Estimates, from a fitted model

For each compound: ML-estimated formation enthalpy [eV atom⁻¹]; ML-estimated volume per atom [Å³]
Ge2 O6 U1 [C2/m, no. 12] is -2.6 12.63
Rb2Li2ThBr8 is -2.0 32.4
Al4 Np1 is -0.30 18.96
P1 Pa1 is -1.4 21.9
ThGa2S is -1.1 21.1
Np3 S4 is -1.9 21.7
H6 K5 O32 P1 U8 is -2.7 15.07
strontium plutonate is -3.4 15.48
Pd2 Pu1 is -0.77 18.59
Ge3 Pu1 is -0.48 19.02
CsCaAcCl6 is -2.7 32.0
Np2BiBrO6 is -2.6 16.84
Mo2 Th1 [Fd-3m, no. 227] is -0.01 20.6
protactinium tetraiodide [C2/m, no. 12] is -1.1 40.3
Na3 Pu1 Te5 is -0.9 31.5
Fe1 Rh4 Th1 is -0.54 16.33